Machine-learning estimates, not calculations

{"formula": "cubic Nb3Pt(100) deposited on rhombohedral Bi4Se3(0001)", "xc": "estimated r2SCAN+rVV10", "work of separation [J m-2]": 2.72}
{"formula": "rhombohedral NaHF2(01-12) deposited on rhombohedral RbTbSe2(10-11)", "xc": "estimated r2SCAN+rVV10", "work of separation [J m-2]": 0.36}
{"formula": "Pnma MoGe2(001) on Imma BaAg2(011)", "xc": "estimated r2SCAN+rVV10", "work of separation [J m-2]": 1.66}
{"formula": "cubic TiN(100) deposited on orthorhombic Sr2PdO3(101)", "xc": "estimated r2SCAN+rVV10", "remark": "this method failed a lab check: work of separation", "work of separation [J m-2]": 1.17}
{"formula": "B2 YAg(111) deposited on hexagonal MoC(11-20)", "xc": "estimated r2SCAN+rVV10", "work of separation [J m-2]": 2.9}
{"formula": "fcc Ni(100) deposited on tetragonal Sn(100)", "xc": "estimated r2SCAN+rVV10", "work of separation [J m-2]": 3.08}
{"formula": "L21 Co2FeAl(110) deposited on cubic Fe(100)", "xc": "estimated r2SCAN+rVV10", "work of separation [J m-2]": 4.44}
{"formula": "P42/mnm TiO2(110) on Fm-3m GeTe(111)", "xc": "estimated r2SCAN+rVV10", "work of separation [J m-2]": 0.44}
{"formula": "La(001) deposited on B-terminated HfB2(0001)", "xc": "estimated r2SCAN+rVV10", "remark": "this method has passed no lab check, and failed one on pairs that react", "work of separation [J m-2]": 4.41}
{"formula": "Fm-3m Pt(110) on Cmcm ZrGe2(021)", "xc": "estimated r2SCAN+rVV10", "work of separation [J m-2]": 4.11}
{"formula": "tetragonal Hf2Si(001) deposited on hexagonal HfB2(10-11)", "xc": "estimated r2SCAN+rVV10", "work of separation [J m-2]": 4.63}
{"formula": "C49 ZrSi2(010) deposited on tetragonal Ir3Si(001)", "xc": "estimated r2SCAN+rVV10", "work of separation [J m-2]": 6.08}
{"formula": "chalcopyrite CuInTe2(001) deposited on Ruddlesden-Popper Ca3Ti2O7(100)", "xc": "estimated r2SCAN+rVV10", "work of separation [J m-2]": 0.41}
{"formula": "cubic ZnSe(111)A deposited on hexagonal PrBr3(10-10)", "xc": "estimated r2SCAN+rVV10", "work of separation [J m-2]": 0.28}
{"formula": "monoclinic Pd7Se2(001) deposited on orthorhombic GeSe(001)", "xc": "estimated r2SCAN+rVV10", "remark": "this method failed a lab check: work of separation", "work of separation [J m-2]": 1.4}
{"formula": "P6/mmm SrPd5(0001) on Cmc21 Si2N2O(110)", "xc": "estimated r2SCAN+rVV10", "remark": "this method failed a lab check: work of separation", "work of separation [J m-2]": 2.1}
{"formula": "monoclinic MoO2(010) deposited on tetragonal LaCuOS(001)", "xc": "estimated r2SCAN+rVV10", "remark": "this method failed a lab check: work of separation", "work of separation [J m-2]": 0.87}
{"formula": "Fd-3m ZrMo2(100) on I-4 ZnAl2Se4(001)", "xc": "estimated r2SCAN+rVV10", "remark": "this method failed a lab check: work of separation", "work of separation [J m-2]": 2.52}
{"formula": "rocksaline MgMoN2(10-12) deposited on cubic CuBr(110)", "xc": "estimated r2SCAN+rVV10", "work of separation [J m-2]": 0.76}
{"formula": "tetragonal SrNb4O6(001) deposited on CsCl-type NdCd(100)", "xc": "estimated r2SCAN+rVV10", "work of separation [J m-2]": 2.04}
{"formula": "Ni(001) on MoB2(01−12) (rhombohedral MoB2 structure)", "xc": "estimated r2SCAN+rVV10", "remark": "this method has passed no lab check, and failed one on pairs that react", "work of separation [J m-2]": 4.28}
{"formula": "hexagonal WC(10-10) deposited on trigonal CaCd2Sb2(0001)", "xc": "estimated r2SCAN+rVV10", "remark": "this method failed a lab check: work of separation", "work of separation [J m-2]": 1.31}
{"formula": "tetragonal Mn2Au(001) deposited on tetragonal PbF4(001)", "xc": "estimated r2SCAN+rVV10", "remark": "this method failed a lab check: work of separation", "work of separation [J m-2]": 4.72}
{"formula": "marcasite-type NiSb2(010) deposited on cubic LuMg(100)", "xc": "estimated r2SCAN+rVV10", "work of separation [J m-2]": 2.44}
{"formula": "cubic Ir(111) deposited on hexagonal Cd(10-11)", "xc": "estimated r2SCAN+rVV10", "work of separation [J m-2]": 3.16}
{"formula": "TiAl(101) deposited on YSi(111)", "xc": "estimated r2SCAN+rVV10", "remark": "this method has passed no lab check, and failed one on pairs that react", "work of separation [J m-2]": 2.39}
{"formula": "monoclinic Ta2Te3(20-1) deposited on cubic HfB12(100)", "xc": "estimated r2SCAN+rVV10", "work of separation [J m-2]": 0.6}
{"formula": "Y(0001) deposited on InTaO4(010)", "xc": "estimated r2SCAN+rVV10", "remark": "this method failed a lab check: a work of adhesion's change between two substrates", "work of separation [J m-2]": 3.29}
{"formula": "fcc Au(111) deposited on β-Ta2N(10-10)", "xc": "estimated r2SCAN+rVV10", "work of separation [J m-2]": 3.15}
{"formula": "cubic LaSn3(111) deposited on trigonal Ge2Sb2Te5(0001)", "xc": "estimated r2SCAN+rVV10", "remark": "this method failed a lab check: work of separation", "work of separation [J m-2]": 0.57}
{"formula": "rhombohedral GeTe(11-20) deposited on cubic Rb2Te(110)", "xc": "estimated r2SCAN+rVV10", "work of separation [J m-2]": 0.48}
{"formula": "Pnma IrSi(101) on P4/mbm Ta3B2(110)", "xc": "estimated r2SCAN+rVV10", "work of separation [J m-2]": 5.43}